formula, space group, functional, result
SiTeS, "C2/m, #12", ML-r2SCAN and r2SCAN+rVV10, optical dielectric constant 4.95
Zr2Ni2AlBi, I-42d, ML-r²SCAN, optical dielectric constant 21.2
TlGaCl4, Pnma, ML-HSE06, optical dielectric constant 3.03
NaLi2CrF6, R3, ML-HSE06, optical dielectric constant 2.10
SnThBr₆, "Pmma, #51", ML-HSE06, optical dielectric constant 4.43
Cs₂PI₂Br₃, "R3̄, #148", ML-r2SCAN and r2SCAN+rVV10, optical dielectric constant 4.06
AgInTeS4, Imma, ML-r²SCAN, high-frequency dielectric constant ε∞ (r2SCAN) 10.0
MgMnTeSe, "R3m, #160", ML-r2SCAN+rVV10 and HSE06, optical dielectric constant 5.18
TiSnSO₆, "P2₁/c, #14", ML-HSE06, optical dielectric constant 3.96
Gd2Ti2Se7, Fd-3m, ML-r²SCAN, optical dielectric constant 14.9
Al₁₇Cd₆Si₇As₃P₂₈, "Pm, #6", ML-r²SCAN, high-frequency dielectric constant ε∞ (r2SCAN) 8.6
Ba₅HfN₄F₂, "Amm2, #38", ML-r2SCAN and HSE06, optical dielectric constant 4.82
K₆CdTe₄, "P6₃mc, #186", ML-HSE06, optical dielectric constant 3.94
BaZnMo2O8, R-3, ML-HSE06, optical dielectric constant 3.41
Rb₂BaO₂, "P3̄m1, #164", ML-r²SCAN, high-frequency dielectric constant ε∞ (r2SCAN) 3.49
Sr₂LuRuO₆, "P2₁/c, #14", ML-HSE06, optical dielectric constant 4.91